Estimated by a model fitted to DFT

ML-estimated r2SCAN+rVV10 predicts that the cubic copper(100)/cubic VRh₃(100) interface has a work of separation of 3.9 J/m². ML-estimated r2SCAN+rVV10 gives the cubic HfMo₂(110)/cubic NdCd(110) interface a work of separation of 3.2 J/m². ML-estimated r2SCAN+rVV10 predicts that Fm-3m HoTe(100) on P4mm PbTiO3(210) (remark: this method failed a lab check: work of separation) has a work of separation of 1.9 J/m². ML-estimated r2SCAN+rVV10 predicts that the cubic NbRh₃(100)/hexagonal nickel antimonide (10-11) interface has a work of separation of 3.6 J/m². ML-estimated r2SCAN+rVV10 gives the tantalum nitride (11-20) [P-6m2]/cubic beryllium telluride (111)A interface (remark: this method failed a lab check: work of separation) a work of separation of 1.8 J/m². ML-estimated r2SCAN+rVV10 predicts that the cubic Co₂MnGa(111)/tetragonal titanium trialuminide (001) interface has a work of separation of 4.6 J/m². ML-estimated r2SCAN+rVV10 predicts that the cubic ZrIr₃(111)/cubic rubidium sulfide (111) interface (remark: this method failed a lab check: work of separation) has a work of separation of 1.1 J/m². ML-estimated r2SCAN+rVV10 gives the cubic nickel monoaluminide (110)/triclinic Te₃SeO₈(001) interface (remark: this method failed a lab check: work of separation) a work of separation of 0.5 J/m². ML-estimated r2SCAN+rVV10 gives the trigonal Co₂AlSi₂(11-20)/tetragonal molybdenum disilicide (101) interface a work of separation of 3.3 J/m². ML-estimated r2SCAN+rVV10 predicts that calcium(001) on a Hf-terminated strontium hafnate (010) substrate (remark: this method failed a lab check: a work of adhesion's change between two substrates) has a work of separation of 1.1 J/m². ML-estimated r2SCAN+rVV10 gives the hexagonal BaAgP(10-12)/rhombohedral RbYS₂(10-14) interface a work of separation of 0.7 J/m². ML-estimated r2SCAN+rVV10 predicts that the trigonal Ti₃O(0001)/hexagonal beryllium(0001) interface has a work of separation of 4.1 J/m².